Approximate values from a learned model for known or invented materials (not simulated directly)

compound & symmetry & method & hole mass [m_e] \\
\hline
ZnAl$_{2}$TiO$_{6}$ & C2/c, No. 15 & ML-DFT (r2SCAN) & 3.06 \\